# Output of a DFT surrogate for real and hypothetical materials

Task: estimate the ML-r²SCAN result for the (116) surface of CaInAs (I41/amd).
Answer: H adsorption energy (r2SCAN) -0.02 eV

Q: What does ML-r²SCAN give for HfMgK2O4 (P2/m, no. 10)?
A: The formation enthalpy is -2.78 eV/atom.

Task: estimate the ML-r²SCAN result for Rb2HgMn2O8·2H2O (P-1, no. 2).
Answer: mh* 11.8 m_0

Q: What does ML-HSE give for GaMgCsF6 (Imma, no. 74)?
A: The predicted E_gap is 8.18 eV.

Q: What does ML-r²SCAN+rVV10 with HSE06 band edges give for a film of ScS(100) on KHoS2(10-11) (remark: this method failed a lab check; 4f levels left out)?
A: The ΦBn is 0.25 eV.

Task: estimate the ML-r²SCAN result for amorphous In53Sn31Zn16 oxide (remark: a learned potential made the glass).
Answer: ε(0) 15.6

Q: What does ML-r²SCAN give for Cr3Ca on a ZrO2 substrate (remark: a learned potential made the glass)?
A: The unrelaxed Wad is 3.13 J/m^2.

Task: estimate the ML-r²SCAN+U result for Fe7CuSi4O16 (Pc, no. 7).
Answer: mh* 23.1 m_0

Q: What does ML-r²SCAN give for ZrAl6Ga2C7 (R3m)?
A: The free-carrier plasma frequency is 1.40 eV.

Task: estimate the ML model of a dielectric-dependent hybrid + spin-orbit coupling result for a SrSn0.5Hf0.5O3/BaGeO3 heterostructure on a (001) BaHf0.75Sn0.25O3 substrate (remark: this method failed a lab check).
Answer: valence band discontinuity ΔEv (positive if higher in SrHf0.5Sn0.5O3) -0.79 eV

Q: What does ML-r²SCAN+rVV10 with HSE06 band edges give for a monoclinic Ga2O3(100)/InAs(110) heterostructure, fit 3?
A: The valence band discontinuity ΔEv (positive if higher in Ga2O3) is -2.69 eV.

Task: estimate the ML-r²SCAN with HSE06 band edges result for tin at the gallium position in GaN (F-43m, no. 216) (remark: further charges may be stable).
Answer: trap level Et − Ev (+1/0) 2.98 eV

Task: estimate the ML-HSE06 + spin-orbit coupling result for a Ga0.125Al0.875As/Al0.625In0.375P heterostructure on a (110) Ge substrate (remark: this method failed a lab check).
Answer: conduction band discontinuity ΔEc (positive if higher in In0.375Al0.625P) -0.08 eV

Task: estimate the ML-r²SCAN and r²SCAN+rVV10 result for PrOBr (P4/nmm).
Answer: ε(0) 11.9

Q: What does ML-r²SCAN give for Mn27In9S10Br30 (P3m1)?
A: The B0 is 16.8 GPa.

Task: estimate the ML-r²SCAN result for a (100) slab of BiNiPd5 (P4/mmm, no. 123).
Answer: workfunction 4.52 eV

Task: estimate the ML-r²SCAN result for a (010) slab of ZnAg2SiTeSe3 (Cm, no. 8).
Answer: surface energy σ 0.35 J/m^2

Task: estimate the ML-HSE06 + spin-orbit coupling result for a Ge0.3125Si0.6875/Sn0.03125Ge0.96875 heterostructure on a (001) Si0.5Ge0.5 substrate (remark: this method failed a lab check).
Answer: conduction band discontinuity ΔEc (positive if higher in Ge0.96875Sn0.03125) 0.38 eV

Task: estimate the ML-r²SCAN result for SnPtW6 (Pm-3, no. 200).
Answer: B0 291 GPa

Task: estimate the ML-r²SCAN with HSE06 band edges result for selenium at the arsenic position in AlTlMgGeAs4 (I-4, no. 82) (remark: further charges may be stable).
Answer: trap level Et − Ev (0/−1) 1.22 eV

Q: What does ML-r²SCAN+rVV10 give for Ni4Ba5Sb6P2 (Cmmm, no. 65)?
A: The modulus of rigidity (G) is 30.2 GPa.

Task: estimate the ML-r²SCAN+rVV10 result for Al0.43Ti0.34Hf0.23Ox glass (remark: a learned potential made the glass).
Answer: Young modulus 144 GPa

Task: estimate the ML-r²SCAN result for crystalline V3AlN4 on a ZrO2 substrate (remark: a learned potential made the glass).
Answer: unrelaxed Wad 2.12 J/m^2

Task: estimate the ML-DD-r²SCANH with spin-orbit coupling result for SnTl2As2O6 (P-3m1, no. 164).
Answer: predicted E_gap 4.11 eV